Surrogate-model predictions

Task: estimate the ML-predicted hybrid DFT (HSE06) result for the complex formed by a vacant Zr site and Zr-site As in ordered Hf<sub>0.5</sub>Zr<sub>0.5</sub>O<sub>2</sub> in Pc (an ordered alloy).
Answer: binding energy for Fermi level at the host's own trapped hole's level (energy cost of separating the pair) 0.63 eV

Q: What does surrogate hybrid DFT (HSE06) give for the complex formed by P-site N and In-site Ag in zinc-blende indium phosphide?
A: The binding energy for Fermi energy at mid-gap (energy cost of separating the pair) is 0.21 eV.